Within an ML model of the study of a defect (r²SCAN+rVV10, against HSE06's band edges), an interstitial germanium atom in InSe [P63/mmc] (remark: further charges may be stable) is found to have a defect's formation energy in mid-gap, under the growth that favours it of 1.77 eV.
A cobalt-on-cadmium substitution in ordered Cd0.25Zn0.75S [I-42m] (at the chemical potential limit most favorable to the defect) was studied in ML-r²SCAN with HSE06 band edges (remark: further charges may be stable), where its formation energy with Fermi level in mid gap equals 0.08 eV.
Within an ML model of the study of a defect (r²SCAN, against HSE06's band edges, with one trapped carrier's self-interaction removed), a lead-on-bismuth substitution in Bi2Ge2S5 [P-3m1] (remark: further charges may be stable) is found to have a defect's formation energy in mid-gap, under the growth that favours it of -0.05 eV.
A missing fluorine atom in K2MgH2F2 [I4/mmm] (at the chemical potential limit most favorable to the defect) was studied in ML-r²SCAN with HSE06 band edges (remark: further charges may be stable), where its formation energy with Fermi level in mid gap equals 0.42 eV.
An interstitial hydrogen atom in Li2Ga2TiGeO8 [P212121] was studied in an ML model of the study of a defect (r²SCAN, against HSE06's band edges, with one trapped carrier's self-interaction removed) (remark: further charges may be stable), where its defect's formation energy in mid-gap, under the growth that favours it equals 0.21 eV.
Within an ML model of the study of a defect (r²SCAN, against HSE06's band edges), an interstitial hydrogen atom in AgCu2PS4 [Pmn21] (remark: further charges may be stable) is found to have a defect's formation energy in mid-gap, under the growth that favours it of 1.88 eV.
Within ML-r²SCAN+rVV10 with HSE06 band edges, an aluminum-on-magnesium substitution in ordered Mg0.5Cd0.5Te [P-4m2] (at the chemical potential limit most favorable to the defect) (remark: further charges may be stable) is found to have a formation energy with Fermi level in mid gap of -0.06 eV.
F on Se's site in MgSe [P63mc] was studied in an ML model of the study of a defect (r²SCAN, against HSE06's band edges) (remark: further charges may be stable), where its defect's formation energy in mid-gap, under the growth that favours it equals 0.92 eV.
Within ML-r²SCAN with HSE06 band edges, Er on In's site in In2Po5 [C2/m] (in the growth that favours it most) (remark: further charges may be stable) is found to have a formation energy with Fermi level in mid gap of 0.88 eV.
Within ML-r²SCAN with HSE06 band edges, Ba on Rb's site in RbHfF5 [Cmce] (in the growth that favours it most) (remark: further charges may be stable) is found to have a formation energy with Fermi level in mid gap of -1.85 eV.
A lanthanum-on-calcium substitution in Ca4Sb2O [I4/mmm] (at the chemical potential limit most favorable to the defect) was studied in ML-r²SCAN+rVV10 with HSE06 band edges (remark: further charges may be stable), where its formation energy with Fermi level in mid gap equals -0.26 eV.
Within ML-r²SCAN+rVV10 with HSE06 band edges, interstitial H in AgScP2Se6 [P-31c] (in the growth that favours it most) (remark: further charges may be stable) is found to have a formation energy with Fermi level in mid gap of 1.50 eV.
Interstitial calcium in Ca2TiO4 [P4322] (at the chemical potential limit most favorable to the defect) was studied in ML-r²SCAN with HSE06 band edges (remark: further charges may be stable), where its formation energy with Fermi level in mid gap equals -0.33 eV.
An oxygen-on-selenium substitution in InCdSe3 [C2/m] (at the chemical potential limit most favorable to the defect) was studied in ML-r²SCAN+rVV10 with HSE06 band edges (remark: further charges may be stable), where its formation energy with Fermi level in mid gap equals 0.97 eV.
A nitrogen-on-selenium substitution in BaB2Se4 [Cc] (at the chemical potential limit most favorable to the defect) was studied in ML-r²SCAN+rVV10 with HSE06 band edges (remark: further charges may be stable), where its formation energy with Fermi level in mid gap equals 2.13 eV.
Within ML-r²SCAN+rVV10 with HSE06 band edges, a fluorine-on-sulfur substitution in GeS [P-6m2] (at the chemical potential limit most favorable to the defect) (remark: further charges may be stable) is found to have a formation energy with Fermi level in mid gap of 1.24 eV.
Within ML-r²SCAN with HSE06 band edges, Si on Ca's site in Li4CaSiGe2O9 [C2] (in the growth that favours it most) (remark: further charges may be stable) is found to have a formation energy with Fermi level in mid gap of 2.54 eV.
Interstitial tungsten in Sr3WO6 [R-3] (at the chemical potential limit most favorable to the defect) was studied in ML-r²SCAN with HSE06 band edges (remark: further charges may be stable), where its formation energy with Fermi level in mid gap equals 1.31 eV.
A nitrogen-on-selenium substitution in MgCd2ZnSe4 [I-4] (at the chemical potential limit most favorable to the defect) was studied in ML-r²SCAN+rVV10 with HSE06 band edges (remark: further charges may be stable), where its formation energy with Fermi level in mid gap equals 2.43 eV.
Within ML-r²SCAN with HSE06 band edges, a nitrogen-on-arsenic substitution in TaRuAs [F-43m] (at the chemical potential limit most favorable to the defect) (remark: further charges may be stable) is found to have a formation energy with Fermi level in mid gap of 6.26 eV.
Ni on Te's site in CsHgAlTe3 [P21/c] (in the growth that favours it most) was studied in ML-r²SCAN with HSE06 band edges (remark: further charges may be stable), where its formation energy with Fermi level in mid gap equals 2.04 eV.
A missing nickel atom in Fr2NiP2 [Cmcm] (at the chemical potential limit most favorable to the defect) was studied in ML-r²SCAN with HSE06 band edges (remark: further charges may be stable), where its formation energy with Fermi level in mid gap equals 1.11 eV.
Within ML-r²SCAN+rVV10 with HSE06 band edges, a carbon-on-beryllium substitution in BeZnTeSe [R3m] (at the chemical potential limit most favorable to the defect) (remark: further charges may be stable) is found to have a formation energy with Fermi level in mid gap of 3.10 eV.
Within ML-r²SCAN with HSE06 band edges, an iron-on-zinc substitution in AgZn3InS5 [P1] (at the chemical potential limit most favorable to the defect) (remark: further charges may be stable) is found to have a formation energy with Fermi level in mid gap of 0.13 eV.
Within ML-r²SCAN with HSE06 band edges, interstitial P in SrSiP2 [I-42d] (in the growth that favours it most) (remark: further charges may be stable) is found to have a formation energy with Fermi level in mid gap of 1.66 eV.
A gold-on-zinc substitution in Zn2GaPN4 [Pmn21] (at the chemical potential limit most favorable to the defect) was studied in ML-r²SCAN with HSE06 band edges (remark: further charges may be stable), where its formation energy with Fermi level in mid gap equals 4.21 eV.
Within ML-r²SCAN with HSE06 band edges, a missing selenium atom in Ba4AgAuSe6 [Cmcm] (at the chemical potential limit most favorable to the defect) (remark: further charges may be stable) is found to have a formation energy with Fermi level in mid gap of 1.25 eV.
Ga on Mg's site in MgGa2S4 [Pnma] (in the growth that favours it most) was studied in ML-r²SCAN with HSE06 band edges (remark: further charges may be stable), where its formation energy with Fermi level in mid gap equals 0.05 eV.
Within ML-r²SCAN with HSE06 band edges, interstitial Zr in ZrGeO4 [I41/a] (in the growth that favours it most) (remark: further charges may be stable) is found to have a formation energy with Fermi level in mid gap of 5.16 eV.
Within ML-r²SCAN with HSE06 band edges, a carbon-on-phosphorus substitution in cubic Mg3P2 (at the chemical potential limit most favorable to the defect) (remark: further charges may be stable) is found to have a formation energy with Fermi level in mid gap of 1.75 eV.
A lithium-on-strontium substitution in Sr2CaWO6 [P21/c] (at the chemical potential limit most favorable to the defect) was studied in ML-r²SCAN with HSE06 band edges (remark: further charges may be stable), where its formation energy with Fermi level in mid gap equals 0.98 eV.
An interstitial magnesium atom in Al2BiP [I-42d] was studied in an ML model of the study of a defect (r²SCAN+rVV10, against HSE06's band edges) (remark: further charges may be stable), where its defect's formation energy in mid-gap, under the growth that favours it equals 1.67 eV.